# Approximate values from a learned model

Task: estimate the ML-r2SCAN + spin-orbit coupling result for S26H10F8 [P-1].
Answer: conduction spin splitting coefficient α 0.0000 eV Å

Q: What does ML-r2SCAN + spin-orbit coupling give for RbTe7Rh14S7IF14 [P-1]?
A: The conduction spin splitting coefficient α is 0.0000 eV Å.

Q: What does ML-r2SCAN + spin-orbit coupling give for Cs2Sn(NH2)6 [P-3]?
A: The conduction spin splitting coefficient α is 0.0000 eV Å.

Task: estimate the ML-r2SCAN + spin-orbit coupling result for CaCTeO5 [Pbca].
Answer: conduction spin splitting coefficient α 0.0000 eV Å

Q: What does ML-r2SCAN + spin-orbit coupling give for MgP4O6Cl10 [P-1]?
A: The conduction spin splitting coefficient α is 0.0000 eV Å.

Q: What does ML-r2SCAN + spin-orbit coupling give for SrAg2SnSe2S2 [C2]?
A: The conduction spin splitting coefficient α is 0.0915 eV Å.

Q: What does ML-r2SCAN + spin-orbit coupling give for S9H7FO4 [P-1]?
A: The conduction spin splitting coefficient α is 0.0000 eV Å.

Q: What does ML-r2SCAN + spin-orbit coupling give for ThLa4O8 [C2/c]?
A: The conduction spin splitting coefficient α is 0.0000 eV Å.

Task: estimate the ML-r2SCAN + spin-orbit coupling result for Cu6Sn4Si6P12S [I-43m].
Answer: conduction spin splitting coefficient α 0.0893 eV Å

Q: What does ML-r2SCAN + spin-orbit coupling give for FrRbPbCl4 [I4mm]?
A: The conduction spin splitting coefficient α is 0.6173 eV Å.

Task: estimate the ML-r2SCAN + spin-orbit coupling result for C12F11ClO4S [P-1].
Answer: conduction spin splitting coefficient α 0.0000 eV Å

Task: estimate the ML-r2SCAN + spin-orbit coupling result for Li2Ag2BiPd2Cl17 [Pnma].
Answer: conduction spin splitting coefficient α 0.0000 eV Å

Q: What does ML-r2SCAN + spin-orbit coupling give for Na3Hf2Se5S3 [C2]?
A: The conduction spin splitting coefficient α is 0.1131 eV Å.

Task: estimate the ML-r2SCAN + spin-orbit coupling result for ZnGaAlTe4 [I-4].
Answer: conduction spin splitting coefficient α 0.1678 eV Å

Task: estimate the ML-r2SCAN + spin-orbit coupling result for AuLaO3 [R-3c].
Answer: conduction spin splitting coefficient α 0.0000 eV Å

Q: What does ML-r2SCAN + spin-orbit coupling give for Si2SeS3 [P-1]?
A: The conduction spin splitting coefficient α is 0.0000 eV Å.